Surrogate-model predictions

Formula	Functional	Remark	Work of separation [J/m²]
rhombohedral TlBiTe$_2$(0001)/rhombohedral YI$_3$(0001) interface	estimated r2SCAN+rVV10	-	0.19
P213 RhSi(110) on Pm-3m CsPbF3(100)	estimated r2SCAN+rVV10	this method failed a lab check: work of separation	0.67
Pm-3m LaPd3(111) on Pm-3m SmRh(111)	estimated r2SCAN+rVV10	-	2.66
Pnma IrSi(010) on P63/mmc Dy(10-11)	estimated r2SCAN+rVV10	-	3.9
Fm-3m TbAs(100) on P-3m1 Nd2O2Se(01-11)	estimated r2SCAN+rVV10	this method failed a lab check: work of separation	0.96
fcc Au(100)/rhombohedral MoB$_2$(10$\bar{1}$1) interface	estimated r2SCAN+rVV10	-	3.18
I4/m Hf5Te4(100) on Im-3m Na(111)	estimated r2SCAN+rVV10	-	0.48
MoSi2-type OsAl$_2$(001)/cubic CdTe(100) interface	estimated r2SCAN+rVV10	-	1.11
Pd(001)/Mg-terminated MgB$_2$(0001) interface	estimated r2SCAN+rVV10	this method has passed no lab check, and failed one on pairs that react	4.27
cubic TiRu(100)/tetragonal Ta$_2$Ni(211) interface	estimated r2SCAN+rVV10	-	5.1
cubic Ti$_2$C(100)/hexagonal YCuO$_2$(11$\bar{2}$2) interface	estimated r2SCAN+rVV10	this method failed a lab check: work of separation	2.2
cubic NbN(100)/rhombohedral SnSb$_2$Te$_4$(0001) interface	estimated r2SCAN+rVV10	this method failed a lab check: work of separation	0.81
C15 NdMg$_2$(111)/cubic LuRh$_2$(111) interface	estimated r2SCAN+rVV10	-	3.46
Pnnm CrB4(101) on P21/c Pd7Se2(001)	estimated r2SCAN+rVV10	-	2.81
Y(0001)/Sr-terminated SrMoO$_3$(001) interface	estimated r2SCAN+rVV10	this method has passed no lab check, and failed one on pairs that react	1.68
Cmcm InPO4(001) on Pnma SnS(100)	estimated r2SCAN+rVV10	-	0.79